Estimated by a model fitted to DFT

Formula; Theory; Remark; Work of separation [J/m²]
Ti₅Si₄(001) grown on Zr₂Si(001); ML-estimated r2SCAN+rVV10; -; 3.92
R-3m BaSiF6(11-20) on R-3m Ba2NF(0001); ML-estimated r2SCAN+rVV10; -; 0.73
Pm-3m ScRh3(111) on Cmcm BaPdS2(110); ML-estimated r2SCAN+rVV10; this method failed a lab check: work of separation; 1.85
Tc(10-11) grown on Ta₂N(10-10); ML-estimated r2SCAN+rVV10; -; 4.69
Ca₄As₂O(001) grown on cubic PbTiO₃(100); ML-estimated r2SCAN+rVV10; -; 1.1
P-3m1 NiTe2(0001) on Pnma Ni2Si(001); ML-estimated r2SCAN+rVV10; -; 1.62
I4/mmm HfH2(101) on I-42d CuGaS2(110); ML-estimated r2SCAN+rVV10; this method failed a lab check: work of separation; 1.54
Pt₂Si₃(0001) grown on CoAl(110); ML-estimated r2SCAN+rVV10; -; 3.16
Ni₃Ge(100) grown on LuNbO₄(110); ML-estimated r2SCAN+rVV10; this method failed a lab check: work of separation; 1.58
SrF₂(111) grown on Cs₂PbCl₆(111); ML-estimated r2SCAN+rVV10; -; 0.33
Ir(110) grown on Zr₂Ni(211); ML-estimated r2SCAN+rVV10; -; 5.95
WN(0001) grown on CaSe(100); ML-estimated r2SCAN+rVV10; this method failed a lab check: work of separation; 1.25
Cu(100) grown on Nb₂Se(100); ML-estimated r2SCAN+rVV10; -; 2.23
R-3m LiPb(11-20) on C2/m Ga2O3(100); ML-estimated r2SCAN+rVV10; this method failed a lab check: work of separation; 0.73
PtGe(011) grown on CsCuO(110); ML-estimated r2SCAN+rVV10; this method failed a lab check: work of separation; 0.57
rhombohedral MoS₂(0001) grown on OsAs₂(010); ML-estimated r2SCAN+rVV10; -; 0.43
Sr₃SiO₅(110) grown on ferroelectric orthorhombic HfO₂(210); ML-estimated r2SCAN+rVV10; -; 1.74
PrN(100) grown on PbS(111); ML-estimated r2SCAN+rVV10; -; 0.44
ErAs(100) grown on IrSi(011); ML-estimated r2SCAN+rVV10; -; 1.77
KNdTe₂(10-14) grown on MgSiAs₂(110); ML-estimated r2SCAN+rVV10; -; 0.47
triclinic HfZrO₄(001) [baddeleyite (001)] grown on CaS(100); ML-estimated r2SCAN+rVV10; -; 0.8
hexagonal NbN(10-10) grown on Na(110); ML-estimated r2SCAN+rVV10; -; 1.38
ScNi₂(111) grown on Cu₂CdGeSe₄(001); ML-estimated r2SCAN+rVV10; this method failed a lab check: work of separation; 2.63
SnF₃(100) grown on PbS(100); ML-estimated r2SCAN+rVV10; -; 0.25
LaPt₂(111) grown on Ge₂Sb₂Te₅(0001); ML-estimated r2SCAN+rVV10; this method failed a lab check: work of separation; 1.58
MgGeP₂(110) grown on Na₂O(110); ML-estimated r2SCAN+rVV10; -; 1.6
Ru₄Si₃(001) grown on Ti₂GaN(0001); ML-estimated r2SCAN+rVV10; -; 5.12
Fd-3m Pd13Te3(100) on Fm-3m YSb(100); ML-estimated r2SCAN+rVV10; -; 2.5
Pm-3m HoHg(110) on Cmcm CaPtO3(010); ML-estimated r2SCAN+rVV10; this method failed a lab check: work of separation; 4.64
YZn(110) grown on ZrTe(10-10); ML-estimated r2SCAN+rVV10; -; 1.42
R-3m RbHoS2(0001) on R-3m RbSmO2(10-14); ML-estimated r2SCAN+rVV10; -; 0.4
Pnma PtSi(011) on Pm-3m ZrRu(100); ML-estimated r2SCAN+rVV10; -; 4.04